Estimated by a model fitted to DFT

* VH2 (111)/Ni3Si (111): ML-estimated r2SCAN+rVV10 ideal work of separation (W_sep) 2.8 J/m²
* P-6m2 MoP(10-11) on Fddd TiSi2(001): ML-estimated r2SCAN+rVV10 ideal work of separation (W_sep) 4 J/m²
* Na (110) on a Ta2O5 (111) (B-type pentoxide type) substrate: ML-estimated r2SCAN+rVV10 (remark: this method failed a lab check: a work of adhesion's change between two substrates) separation work 1 J/m²
* ScPdSb (110)/HfS2 (0001): ML-estimated r2SCAN+rVV10 ideal work of separation (W_sep) 0.7 J/m²
* Nb2O5 (100)/WS2 (0001): ML-estimated r2SCAN+rVV10 ideal work of separation (W_sep) 0.4 J/m²
* C2/m Y2Si2O7(010) on Pmmm KAuO2(001): ML-estimated r2SCAN+rVV10 ideal work of separation (W_sep) 1 J/m²
* hexagonal Co (10-10)/In (001): ML-estimated r2SCAN+rVV10 ideal work of separation (W_sep) 2.3 J/m²
* Co2MnSi (211)/tetragonal YSi2 (103): ML-estimated r2SCAN+rVV10 ideal work of separation (W_sep) 3 J/m²